Estimates, from a fitted model

Columns: ML-estimated thermal conductivity [W/(cm K)]; ML-estimated formation enthalpy [eV/atom]; ML-estimated Debye temperature Θ_D [K]; ML-estimated rigidity modulus [GPa]; ML-estimated average atomic volume [Å³]
Cd₀.₇₁Mn₀.₂₉Te: 0.018 -0.50 157 13.1 32.9
Co2 I2 Mo1 O4: 0.025 -1.30 198 15.2 20.7
Ag1 Lu1 S2 (I4̄2d, tetragonal): 0.011 -1.46 216 24.5 21.6
Zn₀.₆Hg₀.₄Se: 0.011 -0.58 201 21.9 24.8
Cr0.17CuSn1.83Te4: 0.009 -0.24 159 15.2 29.7
Rh1 Ta1 Te2: 0.027 -0.49 161 21.7 23.1
Tm₂.₁₁Ca₂.₈₉Ge₄: 0.08 -0.82 295 42.4 24.0
Ca2.958Mn0.003Al1.24Ga0.7Fe0.099Si3O12: 0.038 -3.28 661 69 11.56
B2 Br3 Ce6 O3: 0.017 -2.30 250 35.4 21.7
Fe3 N5 Zn3: 0.11 -0.18 456 62 11.18
O3 Sc1 Sn1: 0.059 -2.80 411 49.1 13.83
Co1 O1 Ti1: 0.069 -1.73 544 93 10.67
KY0.36Lu0.64F4: 0.026 -4.00 319 25.8 15.03
pyrochlore Y₂Zr₂O₇: 0.022 -3.84 579 91 13.09
RbCaCl3: 0.016 -2.62 230 12.5 30.3
ZnSnP₁.₆₇As₀.₃₃ (I4̄2d, tetragonal): 0.037 -0.30 340 38.8 23.0
Ca0.2Fe0.8O: 0.040 -1.83 468 57 10.84
Fe1 La1 O6 Ti1 Zn1: 0.027 -2.76 491 71 11.35
Cs4 Ge1 Se4: 0.0050 -1.22 122 6.6 39.3
Ca3Si7Sb6P2O13: 0.022 -2.07 332 27.8 18.41
Mg8 Si1 Sn3: 0.038 -0.26 385 36.6 24.6
Co1 Pd1 Sn1 (F4̄3m, cubic): 0.20 -0.29 269 49.2 15.36
Ag5 Ga4 In1 S10: 0.0080 -0.61 243 19.7 21.9
Bi1 S2 Sb1 Te1: 0.0068 -0.27 187 18.6 27.5